A fitted model's guesses.

ML-r²SCAN+rVV10 with HSE06 band edges run on P2O5 (phosphoric anhydride) [Pnma, No. 62], interstitial H atom (H_i), under the most favorable growth conditions for the defect (remark: further charges may be stable) finished: E_form (E_F at midgap) = 1.30 eV
ML-r²SCAN with HSE06 band edges run on MgSiP2 (magnesium silicon diphosphide) [Pna21, No. 33], Mn at the Mg position (Mn_Mg), under the most favorable growth conditions for the defect (remark: further charges may be stable) finished: E_form (E_F at midgap) = 0.09 eV